crystal  symmetry  case  theory  ionization potential (IP) [eV]
magnesium titanium trioxide  Amm2  (010) surface plane, from the bulk band edges  ML-r2SCAN  6.96